Approximate values from a learned model for real and hypothetical materials.

| formula | symmetry | method | absorption cross section per unit volume of a small sphere in water from 700 to 1350 nm [μm²/μm³] |
|---|---|---|---|
| Sn4NiIr | P31m | ML-DFT-r2SCAN | 4.80 |
| Ba4HfTi3MnNi3 | Imma | ML-DFT-r2SCAN | 5.71 |
| Ba2Sc2As2O | I4/mmm | ML-DFT-r2SCAN | 11.7 |
| Fe9Cu27C10 | P6322 | ML-DFT-r2SCAN | 4.88 |